Q: What does ML-DFT (PBEsol) give for Zr6AlSbPd (P-42m, tetragonal)?
A: The electron-phonon resistivity at 300 K is 93 μΩ·cm.

Task: estimate the ML-DFT (r2SCAN) result for CuNaSb (P4/nmm, tetragonal).
Answer: electron-phonon resistivity at 300 K 18.7 μΩ·cm

Task: estimate the ML-DFT (r2SCAN) result for AgZnGe3 (I4mm).
Answer: electron-phonon resistivity at 300 K 17.1 μΩ·cm

Q: What does ML-DFT (PBEsol) give for MgSn4O5 (I4/m)?
A: The electron-phonon resistivity at 300 K is 36.0 μΩ·cm.

Q: What does ML-DFT (PBEsol) give for Y5IrAu9 (Cm)?
A: The electron-phonon resistivity at 300 K is 24.8 μΩ·cm.

Task: estimate the ML-PBEsol + SOC result for SnIrTh (P-62m, hexagonal).
Answer: electron-phonon resistivity at 300 K 48 μΩ·cm

Task: estimate the ML-DFT (r2SCAN) result for Ti2Sc (Fd-3m, cubic).
Answer: electron-phonon resistivity at 300 K 109 μΩ·cm

Q: What does ML-DFT (r2SCAN) give for Al8Ni6MgTb2Si (Cmmm, orthorhombic)?
A: The electron-phonon resistivity at 300 K is 13.0 μΩ·cm.